Surrogate-model predictions

| Formula | Functional | Remark | Work of separation W_sep [J m⁻²] |
|---|---|---|---|
| Nb3Au(111) (Pm-3n) on a SrV2O6(100) (Pnma) substrate | surrogate r2SCAN+rVV10 | this method failed a lab check: work of separation | 2.06 |
| Ir2P(100) (Fm-3m) on a Ba3V2O8(01-12) (R-3m) substrate | surrogate r2SCAN+rVV10 | this method failed a lab check: work of separation | 1.03 |